Estimates, from a fitted model

For each compound: ML-estimated shear modulus [GPa]; ML-estimated bulk modulus [gigapascals]; ML-estimated volume per atom [Å³/atom]; ML-estimated coefficient of thermal conductivity [W/(m K)]; ML-estimated Vickers hardness [GPa]
Zr2Al0.24Pb0.76C | 81, 135, 17.90, 20.1, 4.54
Ir0.9P0.1 | 164, 348, 13.97, 28.2, 6.5
Tb2SrSc2O7 | 83, 157, 13.17, 1.89, 9.6
As0.44P1.56Se3 | 10.7, 17.7, 26.0, 1.50, 0.90
Co1.8Zn0.2SiO4 | 60, 150, 10.61, 3.20, 8.2
NdSm2 | 18.4, 36.0, 33.4, 8.0, 0.61
TiFeNi | 67, 162, 12.82, 12.5, 7.8
TaPTe2O8 | 38.1, 48.8, 14.23, 2.14, 5.8